Machine-learning estimates, not calculations

## ThGe(100) deposited on TmMg(100)
ML-estimated r2SCAN+rVV10 results
ideal work of separation (W_sep): 2.16 J/m²

## Ba₃P₄(110) deposited on ZnRh₂O₄(100)
ML-estimated r2SCAN+rVV10 results
ideal work of separation (W_sep): 2.37 J/m²

## Pnma SrGd2O4(100) on P63/mmc MoSe2(0001)
ML-estimated r2SCAN+rVV10 results
ideal work of separation (W_sep): 0.47 J/m²

## Pt₂Si₃(101̄0) deposited on SnF₄(001)
ML-estimated r2SCAN+rVV10 results
remark: this method failed a lab check: work of separation
ideal work of separation (W_sep): 1.18 J/m²

## PdCoO₂(011̄2) deposited on CuRhO₂(101̄4)
ML-estimated r2SCAN+rVV10 results
remark: this method failed a lab check: work of separation
ideal work of separation (W_sep): 1.6 J/m²

## CuInTe₂(001) deposited on CaSe(100)
ML-estimated r2SCAN+rVV10 results
ideal work of separation (W_sep): 0.3 J/m²

## BaSnO₃(110) deposited on NbFeSb(110)
ML-estimated r2SCAN+rVV10 results
ideal work of separation (W_sep): 2.48 J/m²

## Mo₅Si₃(110) deposited on BeSiN₂(010)
ML-estimated r2SCAN+rVV10 results
remark: this method failed a lab check: work of separation
ideal work of separation (W_sep): 2.78 J/m²

## Sn(100) deposited on YCo₅(112̄1)
ML-estimated r2SCAN+rVV10 results
ideal work of separation (W_sep): 2.86 J/m²

## TiB(001) deposited on Cu₂O(111)
ML-estimated r2SCAN+rVV10 results
remark: this method failed a lab check: work of separation
ideal work of separation (W_sep): 3.57 J/m²

## TaAs(001) deposited on BaCu₂O₂(001)
ML-estimated r2SCAN+rVV10 results
remark: this method failed a lab check: work of separation
ideal work of separation (W_sep): 0.91 J/m²

## I4/mmm Y2BiO2(001) on Pnma PtGe(001)
ML-estimated r2SCAN+rVV10 results
ideal work of separation (W_sep): 2.8 J/m²

## cubic NbN(100) deposited on MoB₂(011̄2)
ML-estimated r2SCAN+rVV10 results
ideal work of separation (W_sep): 2.95 J/m²

## I-42m NiSi3P4(102) on P2/c ScNbO4(110)
ML-estimated r2SCAN+rVV10 results
ideal work of separation (W_sep): 1.21 J/m²

## HgIn(011̄2) deposited on FeCo(110)
ML-estimated r2SCAN+rVV10 results
ideal work of separation (W_sep): 2.37 J/m²

## hexagonal C(0001) deposited on SrHg(111)
ML-estimated r2SCAN+rVV10 results
ideal work of separation (W_sep): 0.62 J/m²